Machine-learning estimates, not calculations

Task: estimate the ML-HSE06 result for the arsenic–calcium complex (As_{N}–Ca_{Al}) in wurtzite aluminum nitride (remark: shallow levels aren't counted).
Answer: transition level below conduction band (+2/+1) 4.39 eV